Machine-learning estimates, not calculations

## monoclinic HfO2 in P21/c, Ba_Hf-V_Hf complex
ML-estimated HSE06 results
remark: shallow levels aren't counted
position of the -2/-4 level above the VBM: 2.4 eV

## 3C-SiC, Mg replacing a C atom beside B on the C site
surrogate HSE06 results
neutral complex dissociation energy: 1.44 eV

## monoclinic Ga2O3, Ti on Ga's site next to interstitial Ga
ML-predicted HSE06 results
binding energy (positive if they attract) (Fermi level at the conduction band's bottom): 0.29 eV

## ZrO2, substitutional Se on the O sublattice diffusing with a O vacancy [-2], monoclinic
ML-predicted HSE06 results
energy barrier for diffusion (excluding formation): 3.23 eV